Machine-learning estimates, not calculations

Q: What does ML-estimated r2SCAN+rVV10 give for the Mg (0001)/Sn-terminated orthorhombic perovskite-structured SrSnO3 (010) interface (remark: this method failed a lab check: a work of adhesion's change between two substrates)?
A: The work of separation (WoS) is 2.53 J/m².

Q: What does ML-estimated r2SCAN+rVV10 give for LaMg (100) (Pm-3m) deposited on RbSmS2 (10-11) (R-3m) (remark: this method failed a lab check: work of separation)?
A: The work of interfacial separation is 1.06 J/m².

Q: What does ML-estimated r2SCAN+rVV10 give for Fe3Al2Si4 (021) (Cmcm) deposited on Dy (10-10) (P6_3/mmc)?
A: The work of interfacial separation is 3.46 J/m².

Task: estimate the ML-estimated r2SCAN+rVV10 result for VTc (111) (Pm-3m) deposited on TiIr3 (110) (Pm-3m).
Answer: work of interfacial separation 6.18 J/m²

Task: estimate the ML-estimated r2SCAN+rVV10 result for LaGa2 (10-12) (P6/mmm) deposited on ScAl3 (100) (Pm-3m).
Answer: work of interfacial separation 1.91 J/m²

Task: estimate the ML-estimated r2SCAN+rVV10 result for LaNi2 (110) (Fd-3m) deposited on TiRu (110) (Pm-3m).
Answer: work of interfacial separation 3.72 J/m²

Task: estimate the ML-estimated r2SCAN+rVV10 result for Sn (110) (I4_1/amd) deposited on BaCu2S2 (001) (Pnma) (remark: this method failed a lab check: work of separation).
Answer: work of interfacial separation 1.22 J/m²

Q: What does ML-estimated r2SCAN+rVV10 give for Nb3Si2 (110) (P4/mbm) deposited on ZrTe2 (0001) (P-3m1)?
A: The work of interfacial separation is 1.49 J/m².

Q: What does ML-estimated r2SCAN+rVV10 give for ScGe (010) (Cmcm) deposited on ZrPtGe (101) (Pnma)?
A: The work of interfacial separation is 2.47 J/m².

Q: What does ML-estimated r2SCAN+rVV10 give for Ru (10-11) (P6_3/mmc) deposited on ScPt3 (111) (Pm-3m)?
A: The work of interfacial separation is 4.79 J/m².

Q: What does ML-estimated r2SCAN+rVV10 give for the Ti (0001)/Al-terminated 211 MAX-structured Nb2AlC (0001) interface (remark: this method has passed no lab check, and failed one on pairs that react)?
A: The work of separation (WoS) is 3.95 J/m².

Task: estimate the ML-estimated r2SCAN+rVV10 result for Fe(110) on NiSi(011) (MnP structure) (remark: this method has passed no lab check, and failed one on pairs that react).
Answer: work of separation (WoS) 3.91 J/m²

Task: estimate the ML-estimated r2SCAN+rVV10 result for Cu(001) on MgF2(100) (rutile structure) (remark: this method failed a lab check: a work of adhesion's change between two substrates).
Answer: work of separation (WoS) 0.36 J/m²

Task: estimate the ML-estimated r2SCAN+rVV10 result for the Bi (0001)/TiO2 (110) (rutile type) interface (remark: this method failed a lab check: a work of adhesion's change between two substrates).
Answer: work of separation (WoS) 0.5 J/m²

Q: What does ML-estimated r2SCAN+rVV10 give for LaCuO3 (01-12) (R-3c) deposited on HfH2 (101) (I4/mmm)?
A: The work of interfacial separation is 5.67 J/m².

Task: estimate the ML-estimated r2SCAN+rVV10 result for AuZn (110) (Pm-3m) deposited on TaNi2 (110) (I4/mmm).
Answer: work of interfacial separation 3.38 J/m²